Rough figures, taken from calculations and perturbed at random

monoclinic hafnia (space group P2_1/c), defect pair of Nb on the Hf site and Si on the Hf site
functional: approximate HSE06
binding energy of the complex ((Nb_Hf–Si_Hf)^{•} formed from Nb_Hf^{•} + Si_Hf^{×}, positive means attraction): 0.2 eV